LaIrFe5 in P4/mmm by ML-r2SCAN => phonon-limited resistivity at 300 K 37 μΩ cm
CaHfCdCuS5 in Imm2 by ML-HSE06 => estimated band gap 0.0 eV
film of InN(11-20) (P63mc) on AlInN2(100) (Pmc21) [wurtzite (11-20)], fit 3 by ML-r²SCAN+rVV10 with HSE06 band edges => valence offset (film less substrate) 0.3 eV
silicon sodium calcium oxide glass (Na/(Si+Na+Ca) = 0.22, Ca/(Si+Na+Ca) = 0.21) by ML-r2SCAN (remark: a learned potential made the glass) => static dielectric constant 6.7
Sb(01-12)/PbI2 monolayer by ML-r²SCAN+rVV10 => unrelaxed work of separation 0.2 J/m²
Y2Ru3SbSn in R3m by ML-revTPSS => estimated band gap 0.0 eV
TiAl(101)/MoB2(01−12) interface by ML-r²SCAN+rVV10 (remark: this method failed a lab check) => work of separation 4.0 J/m²
Bi3AuO6 in P2/m by ML-HSE06 => electronic permittivity 6.1
HgCd7Te8 in F-43m, Bi on Cd's site, in the growth that favours it most by ML-r²SCAN+rVV10 with HSE06 band edges (remark: further charges may be stable) => formation energy with Fermi level in mid gap 0.7 eV
ZnS0.0625Se0.9375/GaAs0.9375P0.0625 on Zn0.8125Cd0.1875S(110) by ML-HSE06 with spin–orbit coupling (remark: this method failed a lab check) => hole barrier from the first layer into the second -1.0 eV
RbGa2P5O16 in Pc by ML-r2SCAN => static dielectric constant 6.3
MgSc2Se2Te2 in R-3m by ML-r²SCAN and r²SCAN+rVV10 => electronic permittivity 8
MgCdBe2Se4 in I-4 by ML-r2SCAN => bulk modulus 63 GPa
ZnCd2Te2S in Cmc21 by ML-r²SCAN+rVV10 => shear modulus 18 GPa
AlAs1−xPx (x = 0.75)/In0.25Al0.5625Ga0.1875As0.3125Sb0.6875 heterojunction, (001) orientation, at the in-plane lattice constant of GaAs by ML-HSE06 with spin–orbit coupling (remark: this method failed a lab check) => electron barrier from the first layer into the second 0.4 eV
Ca2TeS in P-31m, T = 300 K by ML-r2SCAN => isotopically pure lattice thermal conductivity 5 W/(m K)
6H-SiC(0001) covered by PtGe2 by ML-r2SCAN => interface energy 1.3 J/m²
(10-14) SnGe2F8 surface in R3, from the bulk band edges by ML-HSE06 => ionization energy 8.3 eV
Ba(110)/CeO2(111) interface by ML-r²SCAN+rVV10 with HSE06 band edges => electron barrier 0.6 eV
(112) C12H22Cl2CoN2O12 surface in P-1, from the bulk band edges by ML-r²SCAN+U => ionization energy 6.1 eV
non-crystalline Ga-As (26 at.% As, balance Ga) by ML-r²SCAN+D3 (remark: a learned potential made the glass) => formation energy -0.4 eV/atom
(001) Fe2HfSe4 surface in P-1, from the bulk band edges by ML-r²SCAN+rVV10 => ionization energy 5.2 eV
Te-Sb-Ge glass (36 at.% Sb and 16 at.% Ge, balance Te) by ML-r²SCAN+rVV10 (remark: a learned potential made the glass) => density 5.8 g/cm³
lanthanum yttrium silicon oxide glass (Y/(La+Y+Si) = 0.21, Si/(La+Y+Si) = 0.19) by ML-r2SCAN (remark: a learned potential made the glass) => formation energy -3.5 eV/atom
(01-11) MgGa2H2 surface in P-3m1 by ML-r2SCAN => surface energy 0.6 J/m2
Ga2SiTe in I-42d by ML-r2SCAN => bulk modulus 57 GPa
RhSbSe in P213, Cl dopant on a Se site by ML-DD-RSH-CAM (remark: further charges may be stable) => transition level above valence band (+1/0) 1.0 eV
Mn4AuSiC2 in P-6m2 by ML-r²SCAN, quasi-harmonic to first order => mean linear thermal expansion at 300 K by r2SCAN 11 10⁻⁶/K
non-crystalline Ni-Ti-Al (40 at.% Ti and 11 at.% Al, balance Ni) by ML-r2SCAN (remark: a learned potential made the glass) => formation energy -0.3 eV/atom
(100) Ga4PbBi3 surface in I4/mcm by ML-r²SCAN+rVV10 => work function 4.2 eV
film of K2O(111) (Fm-3m) on CuGaS2(103) (I-42d), fit 2 by ML-r²SCAN+rVV10 with HSE06 band edges => valence offset (film less substrate) 0.8 eV
(102) Hg6Pd2Pt surface in P4/mmm by ML-RPBE => adsorption energy of N by RPBE 2.1 eV